Machine-learning estimates, not calculations

Formula	Symmetry	System	Theory	Binding energy when E_F lies at the valence band's top [eV]
BN	F-43m	Ge on B's site next to Na on B's site	surrogate HSE06	0.19